These calculated values have been blurred a little, so none is exact.

The binding energy (positive if they attract) (La_Hf(0) + Lu_Hf(0) → La_Hf–Lu_Hf(0)) for a defect pair of La substituting for Hf and Lu substituting for Hf in monoclinic hafnia (remark: the host may rearrange around La_Hf–Lu_Hf(0)), according to approximate PBE0, is 1.32 eV.
The approximate HSE06 (VASP, unrelaxed, k points: 4) data give the shift of the electron barrier for the selenium impurity occupying germanium site 3 in plane 4, surrounded by 1 Ge and 3 Si, at an amorphous Ti0.33(Si,Ge)0.67 contact on Si0.5Ge0.5 (sample 4) as about -0.43 eV.
Question: For V_Au-mediated Mg_Au diffusion in Au (gold), what is the activation energy of diffusion in approximate r²SCAN? Answer: about 0.80 eV.
Evaluating the hole barrier from the first layer into the second for the AlAs0.1875Sb0.8125–In0.625Ga0.375Sb heterointerface on a (001) AlSb substrate with approximate HSE06+SOC gives about -0.72 eV.
What does approximate r2SCAN+rVV10 with HSE06 band edges give for the valence offset (film less substrate) of cubic SrS (100) with a rhombohedral Ga2O3 (10-11) overlayer? about -1.6 eV.
Checked the approximate r²SCAN free energy of segregation to grain boundaries for the Mg impurity in Pt at T = 500 K and got 0.0 eV.
Approximate HSE binding energy (positive if they attract) (Mg_Al(0) + v_La(+1) → Mg_Al–v_La(+1)) for a defect pair of Mg substituting for Al and a La vacancy in rhombohedral LAO (remark: the host may rearrange around Mg_Al–v_La(+1); a lower state of Mg_Al–v_La(+1) may be missing): about 1.9 eV.
Note that the approximate r²SCAN binding energy (positive if they attract) (Be_B(-1) + v_N(0) → Be_B–v_N(-1)) for a defect pair of Be substituting for B and a N vacancy in h-boron nitride is 1.8 eV.
Note on Cl on O's site next to Ge on Al's site in alpha-Al2O3 (R-3c): lowest energy found relative to the nearest pair (charge +2, 3.56 Å apart) with approximate r²SCAN is about -0.29 eV.
Estimated activation energy of diffusion for Ga migration by the vacancy mechanism in W (Im-3m, bcc, on W's site, paired with a vacancy of W) (approximate r²SCAN): 5.74 eV.
With approximate r²SCAN, the segregation energy per defect for the Ru(10-12) GB with O_i at site 1 and O_i at site 2 is about -1.74 eV.
Going by approximate r2SCAN with HSE06 band edges, the hole barrier for a TaS2/Ge (110) Schottky contact (remark: this method failed its lab check) should be about 0.88 eV.
Note that the approximate r²SCAN unrelaxed work of separation for the interface between crystalline NbZrC2 and a-ZrO2, with 7 O/nm² at the interface (remark: a learned potential made the glass) is about 2.62 J/m².
Approximate HSE predicts the binding energy (positive if they attract) (between neutral defects) for a defect pair of F substituting for O and interstitial H in α-aluminum oxide (R-3c, rhombohedral) to be about 4.3 eV.
As for a defect pair of B substituting for Ga and In substituting for Ga in GaN (gallium(III) nitride), the binding energy (positive if they attract) (between neutral defects) with approximate HSE comes out at about -0.2 eV.
Entry for substitutional As on the P site at the In0.5Al0.5P/In0.5Ga0.5P(001) interface (0.78×10¹⁴ atoms/cm²): approximate r²SCAN shift of the band offsets (In0.5Al0.5P less In0.5Ga0.5P) = 0.00 eV.
Approximate r²SCAN puts the partition energy (inside In0.5Al0.5P less inside In0.5Ga0.5P) for Be substituting for Al, Ga or In at the In0.5Al0.5P/In0.5Ga0.5P(001) interface (1.55×10¹⁴ atoms/cm²) at about 0.22 eV.
